Estimated by a model fitted to DFT

{"compound": "HfB2(10-11) [P6/mmm]/PrHg(110) [Pm-3m] interface", "method": "surrogate r²SCAN+rVV10", "ideal work of separation [J m-2]": 2.25}
{"compound": "ZrSi2(001) [Cmcm]/Zr3GeO8(101) [I-42m] interface", "method": "surrogate r²SCAN+rVV10", "remark": "this method failed a lab check: work of separation", "ideal work of separation [J m-2]": 1.57}
{"compound": "HfGe2(010) [Cmcm]/BaSiN2(010) [Cmce] interface", "method": "surrogate r²SCAN+rVV10", "remark": "this method failed a lab check: work of separation", "ideal work of separation [J m-2]": 0.85}
{"compound": "Ni(110) [Fm-3m]/ZrB12(110) [Fm-3m] interface", "method": "surrogate r²SCAN+rVV10", "ideal work of separation [J m-2]": 4.7}